Note: every value here is a machine-learned estimate of the named method's result; none was calculated or measured. Some random noise has been added.

If surrogate HSE06 is used for Si on O's site next to interstitial Cu in Cu2O (Pn-3m), the resulting pair binding energy for neutral defects (> 0 is attractive) is about 1.47 eV.
The surrogate HSE06 prediction for the binding energy (positive if they attract) (between neutral defects) of the C_i–Co_i complex in zinc-blende CdTe is 3.5 eV.
The entry for the vacancy-dopant cluster Mg2P2V in diamond cubic Si (#227) (remark: all defects neutral) records the surrogate HSE06 overall binding energy as 6.9 eV.
Surrogate r2SCAN relaxed separation energy per unit area for TiN (001) deposited over a sheet density of 1.2e15 nitrogen atoms per cm² on TiO$_2$ (100) (rutile type) (remark: not checked against measurements): 0.33 J m⁻².
We consider an interstitial Zr atom adjacent to an interstitial Ag atom (Zr_i–Ag_i) in rutile titania, for which the surrogate HSE06 complex binding energy (energy cost of separating the pair) for neutral defects is -0.06 eV.
Result for the sodium interstitial attached to a single Zn4V defect in diamond-cubic Ge, surrogate HSE06 level, incremental binding energy (separate cluster and interstitial minus the combined complex, all neutral): 2.03 eV.
Question: For C$_\text{i}$-Cl$_\text{i}$ in AlN, what is the binding energy (positive if they attract) (between neutral defects) in surrogate HSE06? Answer: 2.7 eV.
Checked the surrogate r2SCAN segregation energy per dopant atom for nitrogen on the Ge sublattice at the interface between ZrSi$_2$ (C49) and Ge (001) (remark: an idealized interface) and got -3.8 eV.
Within surrogate HSE06, the pairing energy (energy released on pairing) for neutral defects for interstitial Au next to interstitial Li in zinc-blende ZnS (F-43m) comes to about 1.7 eV.
If surrogate r²SCAN+rVV10 is used for Au (111) on bixbyite-type Sc$_2$O$_3$ (110) with 2.9e14 hydrogen atoms per square centimetre where the two meet (remark: this method failed a lab check: a work of adhesion's change between two substrates), the resulting impurity-modified work of separation is 0.96 J m⁻².
Question: For a defect pair of substitutional cobalt and the palladium interstitial in α-Ge, what is the E_b for neutral pair from neutral constituents (energy released on pairing) in surrogate HSE06? Answer: 1.21 eV.
According to surrogate r2SCAN, the segregation energy (energy change on moving the dopant from inside the semiconductor to its most stable interface site) for tin at a site normally held by Si where Y (hcp) meets Si (110) (remark: an idealized interface) equals about -0.7 eV.
Estimated relaxed separation work for Nb (110) on ζ-Fe2N-type V$_2$C (111) with an amount of chlorine equivalent to 0.33 ML where the two meet (remark: this method has passed no lab check, and failed one on pairs that react) (surrogate r²SCAN+rVV10): about 2.01 J m⁻².
In the case of a pair made of the aluminum interstitial and a substitutional barium dopant in diamond cubic Si (Fd-3m, no. 227), the binding energy (positive if they attract) (between neutral defects) from surrogate HSE06 is about 3.1 eV.
Estimated work of adhesion (energy per area to part the interface into relaxed surfaces, leaving the impurity where the energy is lower) for Pd (111) on olivine-type BeAl$_2$O$_4$ (100) with carbon at an areal density of 8.3 nm^-2 trapped beneath the film (remark: not checked against measurements) (surrogate r2SCAN): 0.5 J m⁻².
